| formula | symmetry | theory | result |
|---|---|---|---|
| SnYCsSe3 | P21/m, No. 11 | ML-r2SCAN+rVV10 | hole mass 0.93 m_e |
| In3Mg6Li3Se4S8 | Cm, No. 8 | ML-r2SCAN+rVV10 | hole mass 1.49 m_e |
| Al2CaSiO6 | P2/c, No. 13 | ML-r2SCAN | hole mass 4.5 m_e |
| RuPt2I4Br4 | P1 | ML-r2SCAN+U+rVV10 | hole mass 3.6 m_e |
| Mg5V12SnRu2O39 | C2/m | ML-r2SCAN | hole mass 10.7 m_e |
| ScYTl2Te4 | P2/m, No. 10 | ML-r2SCAN+rVV10 | hole mass 0.227 m_e |
| Cs2CuAgS2 | C2/m | ML-r2SCAN+rVV10 | hole mass 1.32 m_e |
| Na2MgCl2Br2 | Cmmm | ML-r2SCAN+rVV10 | hole mass 2.44 m_e |
| CsAgGe2Br6 | R3 | ML-r2SCAN+rVV10 | hole mass 0.34 m_e |
| C4H5N3O4S | P21/c, No. 14 | ML-r2SCAN+rVV10 | hole mass 9.6 m_e |
| CoBe2CuO4 | R-3m, No. 166 | ML-r2SCAN+U | hole mass 3.4 m_e |
| Y2As4O9 | P-1 | ML-r2SCAN | hole mass 3.4 m_e |
| AcPuN2I | P21/m | ML-r2SCAN+rVV10 | hole mass 5.5 m_e |
| VLa6Br10 | P-1, No. 2 | ML-r2SCAN+rVV10 | hole mass 3.9 m_e |
| AlZn2O2N | Pca21, No. 29 | ML-HSE06 with spin-orbit coupling where it matters, averaged at 300 K, over all directions | mean hole mass in HSE06 1.88 mₑ |
| MoCaSr2O6 | I4/m, No. 87 | ML-r2SCAN | hole mass 3.8 m_e |
| Na2Mg3F8 | I-4m2 | ML-r2SCAN+rVV10 | hole mass 9.6 m_e |
| Sr2Ca4Ta3Fe3S12O6 | P21 | ML-r2SCAN+U | hole mass 4.0 m_e |
| Ta2PbO6 | Pba2, No. 32 | ML-r2SCAN+rVV10, averaged at 300 K | mean hole mass 2.02 mₑ |
| ThNi2Mo2O10 | I41/amd | ML-r2SCAN+U | hole mass 6.4 m_e |
| Si(NH2)2Cl2 | C2/m | ML-r2SCAN+rVV10 | hole mass 2.07 m_e |
| UBi2Cs2Te6 | C2/m, No. 12 | ML-r2SCAN+rVV10 | hole mass 4.3 m_e |
| NaAtO2Cl2 | Cmcm, No. 63 | ML-r2SCAN | hole mass 1.99 m_e |
| NH4Ge3O8B | P-1, No. 2 | ML-r2SCAN | hole mass 12.8 m_e |